Within an ML model of the study of a defect (r²SCAN, against HSE06's band edges), Na_{i} in Cu2In2SeS3 [C2] (remark: further charges may be stable) is found to have an energy of formation of the defect with the Fermi energy at the gap centre, in the growth limit that favours it of 1.43 eV.
Within an ML model of the study of a defect (r²SCAN, against HSE06's band edges), interstitial H in Sn3HfO8 [Immm] (remark: further charges may be stable) is found to have an energy of formation of the defect with the Fermi energy at the gap centre, in the growth limit that favours it of -0.28 eV.
V_{O} in SnO(SeO4) [C2/c] (Δμ at the growth limit of lowest defect ΔH_f) was studied in ML-r²SCAN with HSE06 band edges (remark: further charges may be stable), where its midgap formation energy equals 0.77 eV.
Within an ML model of the study of a defect (r²SCAN, against HSE06's band edges), Sr on Ag's site in AgScO2 [R-3m] (remark: further charges may be stable) is found to have an energy of formation of the defect with the Fermi energy at the gap centre, in the growth limit that favours it of 2.64 eV.
Ni_{i} in Ge2As2Se5 [P-3m1] was studied in an ML model of the study of a defect (r²SCAN+rVV10, against HSE06's band edges) (remark: further charges may be stable), where its energy of formation of the defect with the Fermi energy at the gap centre, in the growth limit that favours it equals 0.92 eV.
Li_{Zn} in CsTbZnSe3 [Cmcm] (Δμ at the growth limit of lowest defect ΔH_f) was studied in ML-r²SCAN+rVV10 with HSE06 band edges (remark: further charges may be stable), where its midgap formation energy equals -0.48 eV.
Within an ML model of the study of a defect (r²SCAN, against HSE06's band edges), H_{i} in SrAcFeTiO6 [F-43m] (remark: further charges may be stable) is found to have an energy of formation of the defect with the Fermi energy at the gap centre, in the growth limit that favours it of 0.86 eV.
Within an ML model of the study of a defect (r²SCAN+rVV10, against HSE06's band edges), Fe_{Sn} in Mg2Sn2AsP3 [C2] (remark: further charges may be stable) is found to have an energy of formation of the defect with the Fermi energy at the gap centre, in the growth limit that favours it of 2.28 eV.
Within ML-r²SCAN with HSE06 band edges, B_{C} in CaLa2C6 [P2_1/c] (Δμ at the growth limit of lowest defect ΔH_f) (remark: further charges may be stable) is found to have a midgap formation energy of 0.73 eV.
Ti_{Nb} in KNb3O8 (potassium triniobate) [Cmcm] (Δμ at the growth limit of lowest defect ΔH_f) was studied in ML-r²SCAN with HSE06 band edges (remark: further charges may be stable), where its midgap formation energy equals 0.44 eV.
Within ML-r²SCAN with HSE06 band edges, V_{C} in C9H12O4 [P1] (Δμ at the growth limit of lowest defect ΔH_f) (remark: further charges may be stable) is found to have a midgap formation energy of 0.55 eV.
Within an ML model of the study of a defect (r²SCAN, against HSE06's band edges), V_{Ge} in K2Ge2O5 (potassium digermanate) [P2_1/c] (remark: further charges may be stable) is found to have an energy of formation of the defect with the Fermi energy at the gap centre, in the growth limit that favours it of 4.37 eV.
Cl_{i} in Al2Ge2O7 [C2/c] was studied in an ML model of the study of a defect (r²SCAN, against HSE06's band edges) (remark: further charges may be stable), where its energy of formation of the defect with the Fermi energy at the gap centre, in the growth limit that favours it equals 3.24 eV.
Within ML-r²SCAN with HSE06 band edges, Ra vacancy in Sr3RaO4 [Cmmm] (in the growth that favours it most) (remark: further charges may be stable) is found to have a midgap formation energy of -0.06 eV.
Within ML-r²SCAN with HSE06 band edges, Y_{Sr} in Sr2O(CN2) [R-3m] (Δμ at the growth limit of lowest defect ΔH_f) (remark: further charges may be stable) is found to have a midgap formation energy of -0.15 eV.
Within ML-r²SCAN with HSE06 band edges, V_{S} in AgTaS3 [Pnma] (Δμ at the growth limit of lowest defect ΔH_f) (remark: further charges may be stable) is found to have a midgap formation energy of 0.95 eV.
Within an ML model of the study of a defect (r²SCAN, against HSE06's band edges), Cs_{i} in ZnAl2GeN4 [I-42m] (remark: further charges may be stable) is found to have an energy of formation of the defect with the Fermi energy at the gap centre, in the growth limit that favours it of 8.48 eV.
Within an ML model of the study of a defect (r²SCAN, against HSE06's band edges), O_{S} in Li4Zn3S5 [P-4m2] (remark: further charges may be stable) is found to have an energy of formation of the defect with the Fermi energy at the gap centre, in the growth limit that favours it of 1.02 eV.
Mn on Bi's site in Bi2O2(SO4) [C2/c] was studied in an ML model of the study of a defect (r²SCAN, against HSE06's band edges) (remark: further charges may be stable), where its energy of formation of the defect with the Fermi energy at the gap centre, in the growth limit that favours it equals 0.95 eV.
V_{Gd} in Gd3TaWO10 [P2_13] (Δμ at the growth limit of lowest defect ΔH_f) was studied in ML-r²SCAN with HSE06 band edges (remark: further charges may be stable), where its midgap formation energy equals 2.73 eV.
Within ML-r²SCAN with HSE06 band edges, Tm on Cu's site in YCuSe2 [C2/m] (in the growth that favours it most) (remark: further charges may be stable) is found to have a midgap formation energy of 2.93 eV.
Within ML-r²SCAN with HSE06 band edges, Mn_{Cu} in CuNbO3 [C2/m] (Δμ at the growth limit of lowest defect ΔH_f) (remark: further charges may be stable) is found to have a midgap formation energy of 0.73 eV.
Within ML-r²SCAN with HSE06 band edges, V_{O} in BiAsO4 (bismuth arsenate) [I4_1/amd] (Δμ at the growth limit of lowest defect ΔH_f) (remark: further charges may be stable) is found to have a midgap formation energy of 0.69 eV.
Within ML-r²SCAN+rVV10 with HSE06 band edges, W_{Sb} in ordered AlSb0.5As0.5 [P-4m2] (Δμ at the growth limit of lowest defect ΔH_f) (remark: further charges may be stable) is found to have a midgap formation energy of 2.70 eV.